Output of a DFT surrogate

compound; space group; theory; predicted SOC-corrected band gap [eV]
Co3TiZr3; C2/m; ML-r²SCAN; 0.00